Estimates, from a fitted model

For each compound: ML-estimated band gap [eV]; ML-estimated formation energy [eV per atom]; ML-estimated total thermal conductivity [W/(cm K)]; ML-estimated volume per atom [Å³]; ML-estimated Debye temperature Θ_D [K]
TiSeO (space group P-3m1, #164) | 0.45 -2.18 0.041 16.82 301
beryllium selenate | 5.6 -1.54 0.11 12.44 399
Y1.95Tm0.05NiMnO6 | 1.7 -2.86 0.028 10.87 490
Ba$_{0.01}$Sr$_{1.99}$CaWO$_6$ | 3.6 -3.04 0.025 13.87 417
Ag$_3$SBr$_{0.8}$I$_{0.2}$ | 1.1 -0.23 0.0024 22.3 140
CTa2O6 | 3.4 -2.57 0.048 12.20 412
SrIn$_2$Pt$_2$Se$_8$ | 1.1 -0.69 0.009 24.7 185
Rb2Hg3Se4 | 2.0 -0.68 0.0038 30.2 130
ZnGe2S5 | 3.0 -0.58 0.028 23.1 259
Cu1.69Ag0.31ZnSnS4 | 1.5 -0.57 0.024 20.4 295
RbCd$_{0.04}$Cu$_{1.96}$Br$_3$ | 3.5 -1.04 0.0037 28.3 140
CrSeI (space group P21/c) | 1.1 -0.65 0.028 26.3 196
Sr$_2$GaNiO$_6$ | 1.3 -2.19 0.029 11.67 433
CuTm(PS3)2 | 2.4 -0.87 0.020 21.1 235
SrH2F3.96Cl0.04 | 10.4 -2.82 0.017 11.43 332
LaCoTeO | 0.8 -1.94 0.026 20.1 223
ordered LaI$_{0.5}$Cl$_{0.5}$O | 5.1 -3.32 0.027 22.7 234
BaHf$_{0.28}$Ti$_{0.72}$O$_3$ | 3.2 -3.51 0.030 13.36 454
Sr8PbN6 (strontium lead nitride) | 1.1 -0.73 0.016 21.7 290
Rb$_4$Si$_3$Se$_{16}$ | 2.2 -0.71 0.0067 30.4 159
Mg$_3$FeS$_4$Cl (space group Pnma, #62) | 1.9 -1.42 0.018 20.8 342
Pr$_2$Se$_2$S | 2.1 -2.30 0.015 26.0 253
Ge$_4$Se$_{8.91}$S$_{0.09}$ | 2.2 -0.31 0.020 28.1 177
Lu$_2$GeO$_5$ | 5.5 -3.23 0.042 13.45 368